Surrogate-model predictions

Calculations on Fm-3m Au(111) on C2/c Nb2O5(100) with surrogate r2SCAN+rVV10 (remark: this method failed a lab check: work of separation) yield a work of separation per unit area of 0.55 J/m^2.
With surrogate r2SCAN+rVV10, we obtain for a Mo2C(010)/HoMg(100) stack a work of separation per unit area of 3.76 J/m^2.
Calculations on a SiC(110) [F-43m]/KSmS2(10-14) stack with surrogate r2SCAN+rVV10 yield a work of separation per unit area of 1.15 J/m^2.
With surrogate r2SCAN+rVV10, we obtain for CuAu(101) on V-ended V3Si(001) (A15 structure) (remark: this method has passed no lab check, and failed one on pairs that react) an interface separation energy of 3.15 J/m^2.
With surrogate r2SCAN+rVV10, we obtain for a Mo2N(001)/NaH(100) stack (remark: this method failed a lab check: work of separation) a work of separation per unit area of 1.24 J/m^2.
With surrogate r2SCAN+rVV10, we obtain for a HfIr3(110)/monoclinic MoO2(10-1) stack a work of separation per unit area of 2.8 J/m^2.
Calculations on a PtSi(100)/Pt2B(10-10) stack with surrogate r2SCAN+rVV10 yield a work of separation per unit area of 3.06 J/m^2.
Calculations on Pm-3m NbO(100) on I-42d AgGaSe2(101) with surrogate r2SCAN+rVV10 (remark: this method failed a lab check: work of separation) yield a work of separation per unit area of 2.18 J/m^2.